Machine-learning estimates for real and hypothetical materials (not calculations).

ML-r2SCAN gives Cr3CoTe8 in C2/m an incompressibility of 34.9 GPa.
ML-r2SCAN predicts that amorphous Nb63Cu37 oxide (remark: a learned potential made the glass) has a static k value of 21.8.